Estimates, from a fitted model

For each compound: ML-estimated band gap [eV]; ML-estimated thermal conductivity [W/(cm K)]; ML-estimated energy of formation [eV atom⁻¹]; ML-estimated characteristic Debye temperature [kelvin]
Al$_{0.97}$H$_{0.03}$N: 6.04 0.85 -1.6 943
NdTiSbO$_{6}$: 3.40 0.0403 -2.9 455
Cd2AlNaS4 (Pmn21): 3.16 0.0220 -1.1 247
Rb2.9Cs0.1Bi: 0.39 0.0053 -0.46 117
AgAl$_{0.8}$Ga$_{0.2}$SnS$_{4}$: 2.39 0.0077 -0.71 241
Ga3SiAg3S8: 2.91 0.0061 -0.70 256
Ca$_{1.88}$Ba$_{0.12}$TaCrO$_{6}$ (P2$_{1}$/c): 2.79 0.0297 -3.2 559
CaAs6O11: 3.99 0.0212 -1.7 291
Mg2Al3CrTe6S2: 1.42 0.0108 -0.8 214
RbY$_{0.95}$Al$_{0.05}$S$_{2}$ (R$\bar{3}$m): 3.96 0.0245 -2.1 293
LaV$_{2}$BiO$_{8}$: 2.62 0.0169 -2.6 325
Li2HfTe0.11Se0.89O6: 4.09 0.0293 -2.2 516
Cu$_{0.55}$Ga$_{0.5}$Ge$_{0.5}$S$_{2}$: 2.46 0.0257 -0.63 325
Cr0.76Fe1.24O3: 1.76 0.085 -2.0 598
Ru0.25Os0.75S2: 1.72 0.158 -0.55 450
InGaTe3: 1.06 0.0093 -0.48 174
In$_{2}$Pt$_{3}$Se$_{9}$ (P$\bar{1}$): 1.17 0.0323 -0.44 196
Sn$_{0.95}$Si$_{0.05}$Sc$_{4}$Se$_{7}$: 1.17 0.0124 -1.6 263
TiYNbAs6O15: 2.71 0.0156 -2.1 335
Y$_{2}$NiN$_{0.01}$Mn$_{0.99}$O$_{6}$: 1.65 0.0296 -2.8 490
Cd$_{3}$NdP$_{3}$: 0.81 0.0274 -0.61 271
Sr$_{3}$Yb$_{2}$S$_{5}$Br$_{2}$: 2.49 0.0153 -2.3 240
TlAs$_{2}$BiSe$_{6}$: 0.97 0.0051 -0.23 161
BiKP0.98S4Ta0.02: 2.04 0.0080 -0.68 187
DyTi$_{2}$TlS$_{6}$: 0.87 0.0074 -1.5 239
Li$_{2}$Zn(SiS$_{3}$)$_{2}$: 4.06 0.0223 -1.1 346
SmLuO3: 5.45 0.0230 -3.9 396
Ba$_{2}$InGaSe$_{5}$ (Cmc2$_{1}$): 2.27 0.0066 -1.5 203
TiCl$_{1.99}$Br$_{0.01}$: 2.26 0.0410 -1.8 236
Cr$_{3}$Rb$_{4}$I$_{6}$F$_{7}$: 2.02 0.0091 -2.1 164
Rb$_{2.94}$Cu$_{0.06}$V$_{5}$O$_{14}$: 1.61 0.0165 -2.4 323
MgZn$_{0.4}$Cd$_{1.6}$As$_{2}$: 0.72 0.0146 -0.40 240